These notes report only estimates from a machine-learned model of what the named methods would give, not calculations or measurements. Some random noise has been added.

In ML-estimated r2SCAN+rVV10, the interfacial work of separation associated with a film of Sn(100) on zircon-type ZrSiO4(100) with H at an areal density of 7.6 nm^-2 at the interface (remark: this method failed a lab check: a work of adhesion's change between two substrates) is about 0.53 J/m2.
System: a substitutional B atom at the boundary between Si(001) and a film of amorphous Hf0.6Mg0.4O1.6 (remark: an idealized interface; a learned potential made the glass); functional: ML-estimated r2SCAN; interfacial dopant segregation energy: -0.1 eV.
Note that the ML-estimated r2SCAN separation energy per unit area (after relaxation, impurity kept on the side that minimizes the energy) for the Sn(100)/LaGaO3(120) (orthorhombic perovskite structure) interface with S at a dose of 4.1e14 cm^-2 (remark: not checked against measurements) is about 0.39 J/m².
System: Ga(010) deposited over S at an areal density of 5.1 nm^-2 on Y2O3(110) (bixbyite structure) (remark: this method failed a lab check: a work of adhesion's change between two substrates); functional: ML-estimated r2SCAN+rVV10; separation energy per unit area (after relaxation, impurity kept on the side that minimizes the energy): 1.53 J/m2.
For zinc-blende GaSb containing the H interstitial and the Bi_Sb substitutional defect as nearest neighbours, ML-estimated HSE06 gives the binding energy (separated minus paired, all defects neutral) as 0.18 eV.
Property: neutral binding energy (referenced to the two isolated neutral defects, positive if pairing is favoured); system: SiGe with the W_Si substitutional defect sitting right next to an interstitial Hf atom; ML-estimated HSE06 value: about 2.25 eV.
Question: For the Ni(111)/rutile-type IrO2(110) interface after the addition of 7.5e14 Si atoms per square centimetre (remark: this method has passed no lab check, and failed one on pairs that react), what is the relaxed work of separation (impurity left on the energetically preferred surface) in ML-estimated r2SCAN+rVV10? Answer: 3.79 J/m².
Our ML-estimated HSE06 estimate of the neutral-state binding energy for one O atom in an interstitial position immediately neighbouring a single Hf atom replacing Ge in SiGe (F-43m) is about 1.9 eV.
For the Ni(111)-on-WO3(010) (monoclinic tungsten trioxide structure) interface carrying H at 6.3 atoms per nm² (remark: not checked against measurements), the work of adhesion (energy per area to part the interface into relaxed surfaces, leaving the impurity where the energy is lower) expected from ML-estimated r2SCAN is 0.4 J/m².
Estimated best-site segregation energy (interface minus semiconductor interior) for Ru at an interstitial site sitting between the amorphous Nb0.9Ti0.1O2.45 film and the SiGe(001) surface (remark: an idealized interface; a learned potential made the glass) (ML-estimated r2SCAN): 0.55 eV.
The ML-estimated HSE06 functional places the defect-pair binding energy for the Cl_i defect immediately neighbouring the S_i defect in rutile SnO2 (remark: all defects neutral) at 2.5 eV.
The short answer is that the ML-estimated r2SCAN+rVV10 work of separation (relaxed, with the impurity staying on whichever surface gives the lower energy) for ZrO2(100) (polar orthorhombic hafnia structure) coated with Ni(111), with B impurities at 9.1e14 cm⁻² at the boundary (remark: this method failed a lab check: a work of adhesion's change between two substrates) is 2.1 J/m2.
The ML-estimated r2SCAN number for the dopant segregation energy (best interface site relative to the semiconductor interior, negative if the interface is preferred) of Ge at a site normally held by Si at the junction of MgIn and Si(001) (remark: an idealized interface) is about -0.3 eV.
The entry for a defect pair in GeO2 (P42/mnm) with an extra O atom between lattice sites next to an extra Na atom between lattice sites (remark: all defects neutral) records the ML-estimated HSE06 pairwise binding energy as 2.2 eV.
This section concerns an overlayer of Au(001) on ZrSiO4(101) (zircon structure) with 6.8 atoms/nm² of Zr at the buried interface (remark: not checked against measurements), whose relaxed separation work (lower of the values for leaving the impurity on the film or on the substrate) in ML-estimated r2SCAN is 1.90 J/m2.
Note that the ML-estimated r2SCAN+rVV10 work of separation (relaxed, with the impurity staying on whichever surface gives the lower energy) for the Cr(110)/α-MoB-type WB(112) junction incorporating 0.83 ML of C (remark: this method has passed no lab check, and failed one on pairs that react) is 1.91 J/m².
Modelling the nearest-neighbour configuration of N occupying one O site and the Al interstitial in zircon, ZrSiO4 with ML-estimated HSE06, one finds that the pairing energy (isolated neutral defects minus neutral pair, positive if bound) is about 5.4 eV.
